# Values estimated by a neural network for real and hypothetical materials

Q: What does ML-HSE give for a (40$\bar{1}$)-oriented surface of Ca2 O5 Se1 [No. 12] (from the bulk band edges)?
A: The ionization potential is 6.68 eV.

Task: estimate the ML-HSE06 + SOC result for InP/In0.1875Al0.3125Ga0.5As on InP(001) (remark: this method failed a lab check).
Answer: hole barrier from the first layer into the second -0.39 eV

Task: estimate the ML-r²SCAN result for the (010) surface of BaAu2GeS4 [I222].
Answer: ionization potential 5.93 eV

Task: estimate the ML-r2SCAN+rVV10 result for cubic ZrO$_2$(110) covered by cubic Ni$_3$Si(100) (remark: this method failed a lab check).
Answer: work of separation 2.17 J/m²